A machine-learned model estimated all of the following values to approximate the stated functional; they are not calculations or measurements. Some random noise has been added.

Estimated association energy for neutral defects (isolated defects minus complex) for Sb_Si-Be_Ge in zinc blende SiGe (long-range-ordered alloy) (ML-DFT-HSE06): 1.63 eV.
Result for interstitial Fe sitting between the Pt (fcc) film and the Si(001) surface (remark: an idealized interface), ML-DFT-r2SCAN level, bulk-to-interface transfer energy (dopant energy at the best interface site minus that in the semiconductor): about -1.7 eV.
ML-DFT-HSE06 interstitial binding energy (relative to the existing neutral cluster and a distant neutral interstitial, positive if bound) for the defect in diamond cubic Si (Fd-3m, no. 227) made by adding an extra O atom between lattice sites to a vacancy with two Ge on neighbouring lattice sites: 2.62 eV.
[ML-DFT-HSE06] The total association energy (energy released when the vacancy and all dopants come together, all species neutral) for the vacancy-centred C3GaV cluster in diamond cubic Si (Fd-3m) is about 2.9 eV.
According to ML-r2SCAN+rVV10, the work of adhesion (energy per area to part the interface into relaxed surfaces, leaving the impurity where the energy is lower) for the Pb(001)/LaB₆(111) junction incorporating 7.4 atoms/nm² of Cl (remark: this method has passed no lab check, and failed one on pairs that react) equals 0.8 J m⁻².
For a system consisting of W(110) in contact with LaAlO₃(112̄0) across an interface containing 1.4e15 P atoms per square centimetre (remark: not checked against measurements), the ML-DFT-r2SCAN relaxed work of adhesion is about 0.2 J m⁻².
ML-DFT-HSE06 predicts the binding energy for a single Al adatom and a single Cl adatom in adjacent positions in the 1L-MoS₂ lattice (remark: all defects neutral) to be about 4.1 eV.
Going by ML-DFT-HSE06, the binding energy (positive if they attract) (between neutral defects) for a $\mathrm{Bi_{As}}$-$\mathrm{Ag_{B}}$ pair in cubic BAs should be about 0.0 eV.
The short answer is that the ML-DFT-HSE06 binding energy (positive if they attract) (between neutral defects) for the Pt_Si–O_C complex in zinc-blende silicon carbide is about 3.0 eV.
Question: For the Mo(110)/La₂SiO₅(100) stack with 8.6 atoms/nm² of S between the layers (remark: not checked against measurements), what is the relaxed film-substrate work of separation in ML-DFT-r2SCAN? Answer: 0.3 J m⁻².
The entry for Sn(100) on Ta-terminated Ta₂N(0001) with Cl impurities at 2.5e14 cm⁻² between them (remark: this method has passed no lab check, and failed one on pairs that react) records the ML-r2SCAN+rVV10 impurity-modified work of separation as about 2.3 J m⁻².
